Neural-network predictions for materials that may not exist.

ML-r²SCAN with HSE06's shift gives Ta0.52Al0.34Zr0.14Ox glass (remark: a learned potential made the glass; this method failed a lab check) a predicted Tauc gap of 4.85 eV.
ML-r²SCAN with HSE06's shift gives Nb0.67Si0.29Al0.04Ox glass (remark: a learned potential made the glass; this method failed a lab check) a predicted Tauc gap of 4.36 eV.
ML-r2SCAN meta-GGA predicts that a neutral Sr vacancy in SrHgF4 (I41/a) (Sr-rich) has a formation energy of 13.75 eV.
ML-r²SCAN+U gives HgMn4Br8 (R-3m) (remark: without LO-TO splitting) a highest zone-center phonon frequency of 216 cm-1.
ML-GGA-PBEsol predicts that Co5Se8 (F-43m) has a phonon-limited resistivity at 300 K of 102 μΩ cm.
ML-r2SCAN meta-GGA gives Si0.284B0.716:H glass (26 at.% H, density 2.020 g/cm³) (remark: a learned potential made the glass) a static dielectric constant of 13.6.
ML-r²SCAN and r²SCAN+rVV10 gives Cs4Rb2Pb3Cl18 (C2/c) a static dielectric constant of 6.8.
ML-r²SCAN+rVV10 predicts that Fm-3m NaBr(100) on P4/mbm V3B2(201) (remark: this method failed a lab check) has a work of separation of 0.67 J/m².
ML-HSE06 hybrid DFT gives the (101) facet of Rb2BaI4 (I-42d) (from the bulk band edges) an ionization energy of 6.40 eV.
ML-HSE06 hybrid DFT gives Zn3In2Se6 (R3) an electronic permittivity of 6.32.
ML-r²SCAN with hybrid band edges gives a-Ta0.9Al0.1O2.4 on a Ga2AsP substrate (remark: a learned potential made the glass; this method failed a lab check) an electron barrier of 0.78 eV.
ML-r²SCAN, quasi-harmonic to first order gives CaSn5O11 (P6_3/m) a mean linear thermal expansion at 300 K by r2SCAN of 4.5 10⁻⁶/K.